{"compound": "Ta3Pd5", "space_group": "Cmmm", "method": "ML-r²SCAN", "resistivity times mean free path along worst axis [×10⁻¹⁶ Ω m²]": 16.9}